non-crystalline (Al2O3)0.378(SnO2)0.519(In2O3)0.104
functional: ML-r2SCAN+rVV10
remark: a learned potential made the glass
modulus of elasticity in tension: 143 GPa

cubic Au (space group Fm-3m), dilute Pd dopant
functional: ML-r2SCAN
enthalpy of solution from the pure element: -0.3 eV

CoSi2 (110) (Fm-3m) with a ZnSe (110) (F-43m) overlayer
functional: ML-r2SCAN+rVV10
remark: this method failed a lab check
work of separation: 1.5 J m⁻²

tetragonal CaYMg26Sc2Au2 (space group P4/mmm)
functional: ML-r2SCAN
predicted band gap: 0.0 eV

monoclinic Cu2CoGeSe4 (space group C2)
functional: ML-HSE06
predicted band gap: 1.2 eV

tetragonal ScCrNbO6 (100) (space group P42nm), from the bulk band edges
functional: ML-HSE06
valence band maximum below the vacuum level: 8.0 eV

trigonal Mn3Nb6MoP2S11O6 (01-11) (space group P-3m1)
functional: ML-r2SCAN
work function φ: 4.9 eV

trigonal MnCu2S2 (10-12) (space group P-3m1), from the bulk band edges
functional: ML-r2SCAN
valence band maximum below the vacuum level: 4.9 eV

ZnInB2As3Se (space group Pmm2), temperature: 300
functional: ML-r2SCAN
isotropic average of the lattice thermal conductivity tensor at 300 K without isotopic disorder (phonon Boltzmann equation, r2SCAN meta-GGA): 17 W/mK

AlP (001)/NbZn3 interface
functional: ML-r2SCAN
interface energy: 1.1 J m⁻²

orthorhombic CuMoO4 (010) (space group Cmmm)
functional: ML-r2SCAN
r²SCAN adsorption energy of O: 3.6 eV

stack of two SbCl3 monolayers
functional: ML-r2SCAN+rVV10
remark: this method failed a lab check
work of separation: 0.20 J m⁻²

GdAlO3 (001) (Pnma) with a NdSe (100) (Fm-3m) overlayer
functional: ML-r2SCAN+rVV10
remark: this method failed a lab check
work of separation: 1.1 J m⁻²

C14H15TeO3 (space group P21)
functional: ML-r2SCAN+rVV10
formation energy per atom: -0.2 eV atom⁻¹

orthorhombic La2Co2Ga (space group Immm)
functional: ML-r2SCAN
bulk resistivity at room temperature: 126 μΩ cm

CaZrO3–NaSbO3 heterointerface (substrate: KNbO3(001))
functional: an ML model of a dielectric-dependent hybrid+SOC
remark: this method failed a lab check
conduction band step from the first layer to the second layer: -3.6 eV

Cs2GdY2Sc2BiO12 (space group R-3)
functional: ML-HSE06
predicted band gap: 2.7 eV

trigonal Y2Rh5ZnB2 (space group P321)
functional: ML-r2SCAN
shear modulus: 69 GPa

tetragonal Rb2BaC2O2 (space group I41/a)
functional: ML-r2SCAN
ion-clamped dielectric constant: 3.2

orthorhombic Mg2RhNSc4 (space group Amm2)
functional: ML-r2SCAN
shear modulus: 36 GPa

non-crystalline As34Sb9Te57 (at.%)
functional: ML-r2SCAN+D3
remark: a learned potential made the glass
energy of formation (E_form): 0.1 eV atom⁻¹

PtO2 (110) (Pnnm) with a Nd2O2Se (0001) (P-3m1) overlayer
functional: ML-r2SCAN+rVV10
remark: this method failed a lab check
work of separation: 1.8 J m⁻²

ZnS0.9375Se0.0625/Zn0.875Cd0.125S0.625Te0.375 on ZnS0.5Se0.5(001)
functional: ML-HSE06+SOC
remark: this method failed a lab check
valence band step from the second layer to the first layer: -1.1 eV

rhombohedral Sr2CuO2Br (space group R-3m), hydrogen in an interstitial position
functional: ML-HSE06
remark: further charges may be stable
transition level ε(+/0) measured from the VBM: 2.2 eV

non-crystalline Ge24As41S35 (at.%)
functional: ML-r2SCAN+D3
remark: a learned potential made the glass
predicted band gap excluding tail states: 1.6 eV

Ta3NbS6 (space group P6322), Ta migration by the vacancy mechanism, charge: 2, path: the easiest
functional: ML-r2SCAN+rVV10 on a learned potential's paths
migration energy ΔEm: 3.0 eV

monoclinic La2In14Sn8W35 (space group C2)
functional: ML-r2SCAN
Drude plasma energy ħΩ_p: 2.0 eV

non-crystalline Si0.73B0.27O1.548N0.211
functional: ML-r2SCAN+rVV10
remark: a learned potential made the glass
modulus of elasticity in tension: 65 GPa

triclinic Na2LiHf2AgSe6 (space group P1)
functional: ML-r2SCAN
predicted band gap: 1.5 eV

monoclinic Y4BiPTe2 (space group P2/m)
functional: ML-r2SCAN+rVV10
formation energy per atom: -1.6 eV atom⁻¹

rhombohedral HgIn4P4S (space group R3m), germanium at the phosphorus position
functional: ML-HSE06
remark: further charges may be stable
transition level ε(+/0) measured from the VBM: 0.1 eV

BiTeO4 (space group Pnma)
functional: ML-r2SCAN+U and HSE06
ion-clamped dielectric constant: 4.8